Surrogate-model predictions

ML-estimated r2SCAN+rVV10 gives magnesium(10-10) deposited on Li2CeN2(0001) (remark: this method failed a lab check: work of separation) a work of separation of 0.5 J/m².

ML-estimated r2SCAN+rVV10 predicts that LaCuO3(01-12) deposited on La2BiO2(101) has a work of separation of 3.53 J/m².

ML-estimated r2SCAN+rVV10 gives cobalt(II,III) oxide (100) deposited on lithium chloride (100) a work of separation of 0.83 J/m².

ML-estimated r2SCAN+rVV10 gives Ru7B3(10-10) deposited on Gd3BiO3(001) (remark: this method failed a lab check: work of separation) a work of separation of 2.25 J/m².

ML-estimated r2SCAN+rVV10 predicts that Pm-3m Sr3SnO(100) on Fm-3m Co2MnGe(100) has a work of separation of 2.47 J/m².

ML-estimated r2SCAN+rVV10 gives I-42d CuGaSe2(110) on F-43m AlAs(100) a work of separation of 0.9 J/m².

ML-estimated r2SCAN+rVV10 predicts that AuSn(10-10) deposited on AlInN2(010) [wurtzite (10-10)] (remark: this method failed a lab check: work of separation) has a work of separation of 1.86 J/m².

ML-estimated r2SCAN+rVV10 predicts that Hf3AlN(010) deposited on rubidium calcium fluoride (100) (remark: this method failed a lab check: work of separation) has a work of separation of 1.17 J/m².

ML-estimated r2SCAN+rVV10 gives Ba2Nb5O9(001) deposited on Nb4N5(100) a work of separation of 1.77 J/m².

ML-estimated r2SCAN+rVV10 gives SrPd5(10-10) deposited on platinum(II) sulfide (101) (remark: this method failed a lab check: work of separation) a work of separation of 2.03 J/m².

ML-estimated r2SCAN+rVV10 gives titanium(10-10) deposited on copper zinc silicon sulfide (110) (remark: this method failed a lab check: work of separation) a work of separation of 2.45 J/m².

ML-estimated r2SCAN+rVV10 gives Y3Ge4(001) deposited on tin dioxide (100) (remark: this method failed a lab check: work of separation) a work of separation of 2.25 J/m².

ML-estimated r2SCAN+rVV10 predicts that LaNi2(100) deposited on tantalum carbide (100) has a work of separation of 2.55 J/m².

ML-estimated r2SCAN+rVV10 predicts that R-3c RhF3(01-12) on P63/mmc BN(0001) has a work of separation of 0.4 J/m².

ML-estimated r2SCAN+rVV10 predicts that titanium trialuminide (001) deposited on zinc germanium phosphide (100) (remark: this method failed a lab check: work of separation) has a work of separation of 2.48 J/m².

ML-estimated r2SCAN+rVV10 predicts that Fm-3m HgF2(111) on P-3m1 Mg3Sb2(10-11) has a work of separation of 2.28 J/m².

ML-estimated r2SCAN+rVV10 predicts that P-3m1 BaMg2Bi2(0001) on P63mc CdSe(0001)A has a work of separation of 1.03 J/m².

ML-estimated r2SCAN+rVV10 predicts that Nb3Au(111) deposited on hexagonal zinc sulfide (0001)A (remark: this method failed a lab check: work of separation) has a work of separation of 2.63 J/m².

ML-estimated r2SCAN+rVV10 gives TmAu(110) deposited on Mo3Te4(01-12) a work of separation of 1.65 J/m².

ML-estimated r2SCAN+rVV10 predicts that Ti2GaN(0001) deposited on ZrPtGe(001) has a work of separation of 4.65 J/m².

ML-estimated r2SCAN+rVV10 gives R-3m SrSn2As2(0001) on P-3m1 Er2O2Se(01-11) (remark: this method failed a lab check: work of separation) a work of separation of 0.35 J/m².

ML-estimated r2SCAN+rVV10 predicts that barium fluoride (111) deposited on Y3TaO7(110) has a work of separation of 1.04 J/m².

ML-estimated r2SCAN+rVV10 gives Pnma GdScO3(001) on P-3m1 Nd2O2Se(01-11) a work of separation of 1.31 J/m².

ML-estimated r2SCAN+rVV10 predicts that potassium bromide (110) deposited on beryllium oxide (11-20) has a work of separation of 0.35 J/m².

ML-estimated r2SCAN+rVV10 gives tungsten disilicide (001) deposited on AuSn4(001) a work of separation of 1.54 J/m².

ML-estimated r2SCAN+rVV10 predicts that CuPd(110)/hafnium silicate (101) (zircon structure) (remark: this method failed a lab check: a work of adhesion's change between two substrates) has a work of separation of 1.31 J/m².

ML-estimated r2SCAN+rVV10 predicts that platinum diselenide (0001) deposited on tantalum hemicarbide (01-11) has a work of separation of 1.66 J/m².

ML-estimated r2SCAN+rVV10 predicts that calcium chromate (100) deposited on cubic zirconia(111) has a work of separation of 0.93 J/m².

ML-estimated r2SCAN+rVV10 predicts that V3Sb(111) deposited on YGa2(0001) has a work of separation of 3.75 J/m².

ML-estimated r2SCAN+rVV10 predicts that potassium(110) deposited on platinum ditelluride (0001) has a work of separation of 0.87 J/m².

ML-estimated r2SCAN+rVV10 predicts that silver(100) deposited on lithium chloride (100) (remark: this method failed a lab check: work of separation) has a work of separation of 0.4 J/m².

ML-estimated r2SCAN+rVV10 predicts that Pd20Te7(11-20) deposited on titanium disilicide (021) [Cmcm] has a work of separation of 2.9 J/m².